Estimated by a model fitted to DFT

crystal, theory, ideal work of separation [J/m²]
monoclinic Pb₂O₃(10-1) on top of tetragonal AlInAs₂(100) [zincblende (110)], surrogate r2SCAN+rVV10, 2.18